Rough figures, taken from calculations and perturbed at random

crystal; case; method; result
α-Al2O3; carbon at an oxygen site next to nitrogen in place of one oxygen atom; approximate HSE06; (-2/-3) level measured from the valence band maximum 5.21 eV
monoclinic HfO2; C replacing an O atom paired with substitutional Si on the Hf sublattice; approximate HSE06; transition level above valence band (+2/-2) 3.48 eV
wurtzite GaN; Li_Ga substitutional defect next to a vacant N site; approximate HSE06; +1/-1 ionization level above the VBM 1.52 eV